Surrogate-model predictions

We ran ML-r2SCAN+rVV10 on tetragonal iron platinum (101) grown on tetragonal dimolybdenum nitride (101) and found that its work of separation W$_{sep}$ is 4.2 J m-2.
When tetragonal diplatinum silicide (112) grown on cubic lead titanate (110) is calculated with ML-r2SCAN+rVV10 (remark: this method failed a lab check: work of separation), the work of separation W$_{sep}$ is 1.54 J m-2.
When cubic LaMg(100) grown on A15 Nb$_{3}$Au(100) is calculated with ML-r2SCAN+rVV10, the work of separation W$_{sep}$ is 2.57 J m-2.
We ran ML-r2SCAN+rVV10 on cubic titanium carbide (100) grown on cubic SnF$_{3}$(100) (remark: this method failed a lab check: work of separation) and found that its work of separation W$_{sep}$ is 0.7 J m-2.
When Fm-3m VN(100) on I4/mmm Gd2BiO2(103) is calculated with ML-r2SCAN+rVV10, the work of separation W$_{sep}$ is 1.49 J m-2.
When Sr(111) on BaO(110) (rock salt structure) is calculated with ML-r2SCAN+rVV10 (remark: this method failed a lab check: a work of adhesion's change between two substrates), the work of separation W$_{sep}$ is 0.88 J m-2.
When cubic YPd$_{3}$(110) grown on α-Ti$_{2}$Se(010) is calculated with ML-r2SCAN+rVV10, the work of separation W$_{sep}$ is 3.07 J m-2.
When tetragonal lead titanate (100) grown on orthorhombic zinc monoantimonide (100) is calculated with ML-r2SCAN+rVV10, the work of separation W$_{sep}$ is 0.41 J m-2.
We ran ML-r2SCAN+rVV10 on orthorhombic CaAg(001) grown on orthorhombic nickel germanide (101) and found that its work of separation W$_{sep}$ is 2.13 J m-2.
We ran ML-r2SCAN+rVV10 on A15 Nb$_{3}$Au(110) grown on t-HfO$_{2}$(100) (remark: this method failed a lab check: work of separation) and found that its work of separation W$_{sep}$ is 2.73 J m-2.
We ran ML-r2SCAN+rVV10 on I4/mmm SrGa4(103) on Fm-3m TiC(100) and found that its work of separation W$_{sep}$ is 1.61 J m-2.
When hexagonal Pd$_{2}$Ge(11-21) grown on orthorhombic silicon diselenide (100) is calculated with ML-r2SCAN+rVV10 (remark: this method failed a lab check: work of separation), the work of separation W$_{sep}$ is 0.44 J m-2.